Learned estimates of DFT results (not first-principles results):

According to ML-GGA-PBEsol, NiPd3(112) (space group I4/mmm) has a surface formation energy of 1.74 J m⁻².
At the ML-r²SCAN+U level, Fe2As2O7 (space group C2/c) shows a conduction-band effective mass of 0.45 m₀.
According to ML-r²SCAN, Zr3Ni4Ge4As4Ru(21-30) (space group P3m1) has a work function φ of 4.40 eV.
According to ML-r²SCAN, Mn2WCr (space group Fm-3m) has a modulus of rigidity of 86 GPa.
At the ML-HSE06 level, H_i in AgHgSeBr (space group P42/m) (remark: further charges may be stable) shows a (+1/0) CTL above the VBM of 1.37 eV.
At the ML-r²SCAN+rVV10 with HSE06 band edges level, Ce (001) on CaF2 (110) shows a Schottky barrier to the conduction band of 2.33 eV.
At the ML-r²SCAN level, Sr3AlAs3 (space group Cmce) (temperature: 300) shows an isotope-pure κ_ph at room temperature, averaged over directions (BTE, r2SCAN) of 1.72 W/mK.
At the ML-r²SCAN level, Mo5Sr4(010) (space group Cm) shows a surface formation energy of 0.58 J m⁻².
According to ML-r²SCAN+rVV10 with HSE06 band edges, Pnma GeS(001) on Pm-3m CsBr(110) has a valence band offset (GeS relative to CsBr) of 1.52 eV.
At the ML-r²SCAN level, Cd3Ca on amorphous HfO2 (remark: a learned potential made the glass) shows a work of separation W_sep without relaxation of 1.93 J m⁻².
At the ML-RPBE level, Y3RuSb4(111) (space group Pmc21) shows an E_ad of N using RPBE of -0.36 eV.
According to ML-r²SCAN, RhInAs3 (space group Pnn2) has a heat of formation of -0.35 eV per atom.
According to ML-r²SCAN, AlZn2GaNi4 (space group I4/mmm) has a bulk modulus K of 170 GPa.
According to ML-r²SCAN+rVV10 with HSE06 band edges, a hexagonal NiSb (0001)/hexagonal MoSe2 (0001) stack (remark: this method failed a lab check) has a Schottky barrier to the conduction band of 0.55 eV.
According to ML-r²SCAN+rVV10, Au2GaTe3(110) (space group Imm2) has a surface formation energy of 0.36 J m⁻².
At the ML-r²SCAN level, Ti12Sn3GeO32(001) (space group C2) shows a surface formation energy of 1.23 J m⁻².